* TaC (100)/single-layer HfS₂: ML-r2SCAN+rVV10 with HSE06 band edges (remark: this method failed a lab check) n-type barrier height 0.25 eV
* Tl (0001)/single-layer MoTe₂: ML-r2SCAN+rVV10 with HSE06 band edges (remark: this method failed a lab check) n-type barrier height 0.35 eV
* Tl (10-10)/single-layer ZrS₃: ML-r2SCAN+rVV10 with HSE06 band edges (remark: this method failed a lab check) n-type barrier height 0.05 eV
* Sb (0001)/single-layer SnS₂: ML-r2SCAN+rVV10 with HSE06 band edges (remark: this method failed a lab check) n-type barrier height 0.21 eV
* Sn (100)/single-layer BiOBr: ML-r2SCAN+rVV10 with HSE06 band edges (remark: this method failed a lab check) n-type barrier height -0.33 eV
* RuAl (110)/single-layer ZrS₂: ML-r2SCAN+rVV10 with HSE06 band edges (remark: this method failed a lab check) n-type barrier height 0.57 eV
* monolayer BiOI on ZrTe2: ML-r2SCAN+rVV10 with HSE06 band edges (remark: this method failed a lab check) n-type barrier height 0.18 eV
* Pt (110)/single-layer Bi₂Te₃: ML-r2SCAN+rVV10 with HSE06 band edges (remark: this method failed a lab check) n-type barrier height -0.45 eV
* Cd (0001)/single-layer ZrS₃: ML-r2SCAN+rVV10 with HSE06 band edges (remark: this method failed a lab check) n-type barrier height 0.03 eV
* Bi (01-12)/single-layer ZrS₂: ML-r2SCAN+rVV10 with HSE06 band edges (remark: this method failed a lab check) n-type barrier height 0.29 eV
* Re (10-10)/single-layer WSi₂N₄: ML-r2SCAN+rVV10 with HSE06 band edges (remark: this method failed a lab check) n-type barrier height 0.76 eV
* Sc (0001)/single-layer antimonene: ML-r2SCAN+rVV10 with HSE06 band edges (remark: this method failed a lab check) n-type barrier height 1.05 eV
* TiN (100)/single-layer α-In₂Se₃ (octahedral In down): ML-r2SCAN+rVV10 with HSE06 band edges (remark: this method failed a lab check) n-type barrier height -0.55 eV
* Pd (111)/single-layer α-In₂Se₃ (tetrahedral In down): ML-r2SCAN+rVV10 with HSE06 band edges (remark: this method failed a lab check) n-type barrier height 0.61 eV
* In (001)/single-layer SnS₂: ML-r2SCAN+rVV10 with HSE06 band edges (remark: this method failed a lab check) n-type barrier height 0.20 eV
* MoSi₂ (110)/single-layer Sb₂Te₃: ML-r2SCAN+rVV10 with HSE06 band edges (remark: this method failed a lab check) n-type barrier height -0.24 eV
* Ag (111)/single-layer WSe₂: ML-r2SCAN+rVV10 with HSE06 band edges (remark: this method failed a lab check) n-type barrier height 0.53 eV
* Td-MoTe₂/single-layer ZrSe₂: ML-r2SCAN+rVV10 with HSE06 band edges (remark: this method failed a lab check) n-type barrier height 0.24 eV
* ZrSiSe/single-layer SnSe: ML-r2SCAN+rVV10 with HSE06 band edges (remark: this method failed a lab check) n-type barrier height 1.40 eV
* graphite/single-layer phosphorene: ML-r2SCAN+rVV10 with HSE06 band edges (remark: this method failed a lab check) n-type barrier height 0.74 eV
* Co (10-10)/single-layer ZrSe₂: ML-r2SCAN+rVV10 with HSE06 band edges (remark: this method failed a lab check) n-type barrier height 0.30 eV
* Re (10-10)/single-layer GeS: ML-r2SCAN+rVV10 with HSE06 band edges (remark: this method failed a lab check) n-type barrier height 0.81 eV
* Pd (100)/single-layer antimonene: ML-r2SCAN+rVV10 with HSE06 band edges (remark: this method failed a lab check) n-type barrier height 1.02 eV
* PtTe/single-layer ZrS₂: ML-r2SCAN+rVV10 with HSE06 band edges (remark: this method failed a lab check) n-type barrier height 0.29 eV